Estimates only: a machine-learned model predicted what each named method would give, and no value below is a calculation or measurement. Some random noise has been added.

Note on one In atom in place of a host Zn atom with Si at a site normally held by Te as its nearest neighbour in zinc-blende ZnTe: pair stabilization energy (energy saved by combining two neutral defects into a neutral complex) with ML-estimated HSE06 is 2.12 eV.
The entry for an overlayer of CuZn(110) on CoSi(110) (FeSi structure) with O at 12.9 atoms per nm² at the buried interface (remark: this method has passed no lab check, and failed one on pairs that react) records the ML-estimated r2SCAN+rVV10 separation energy per unit area (after relaxation, impurity kept on the side that minimizes the energy) as 1.25 J/m².
At the ML-estimated r2SCAN level, the interfacial dopant segregation energy for an interstitial Cr atom where ZrGe meets Si(111) (remark: an idealized interface) is about -2.2 eV.
Next is an overlayer of Ag(111) on MoB(112) (α-MoB structure) with S at 8.7 atoms per nm² at the buried interface (remark: not checked against measurements), where ML-estimated r2SCAN puts the work of separation (relaxed, with the impurity staying on whichever surface gives the lower energy) at 0.35 J/m2.
Q: What is the ML-estimated HSE06 defect-defect binding energy for monoclinic HfO2 with an extra H atom between lattice sites sitting right next to an interstitial Au atom (remark: all defects neutral)? A: 2.9 eV.
With exchange and correlation described by ML-estimated HSE06, the binding energy for a complex of one Ga atom in place of a host Si atom and substitutional Co on the Si site at nearest-neighbour separation in SiGe (remark: all defects neutral) is 0.24 eV.
ML-estimated HSE06 predicts the association energy (energy released on pairing, with all species neutral) for a defect pair in polar orthorhombic HfO2 with an interstitial Cu atom next to Ni on the Hf sublattice to be about 6.1 eV.
In ML-estimated HSE06, the pair binding energy (energy of the isolated neutral defects minus that of the neutral pair) associated with CdTe with the Co interstitial sitting right next to O occupying one Te site is 0.9 eV.
The table lists the ML-estimated r2SCAN relaxed work of separation (cost per unit area of detaching the film, with the impurity on the more favourable face) for Sn(100) bonded to MoB2(10-14) (rhombohedral MoB2 structure) with 13.9 Mg atoms per square nanometre in between (remark: not checked against measurements) as 1.2 J/m2.
Within the ML-estimated HSE06 approximation, the trap binding energy (last interstitial only, all species neutral, positive if trapped) for the defect in Ge (Fd-3m) made by adding the Li_i defect to a cluster of two Ga substituted next to a vacancy takes the value about 1.15 eV.
In the ML-estimated HSE06 description of the first-neighbour pair formed by the Fe_Mo substitutional defect and Zr at an interstitial site in bulk 2H-MoS2 (remark: all defects neutral), the defect-pair binding energy is 1.6 eV.
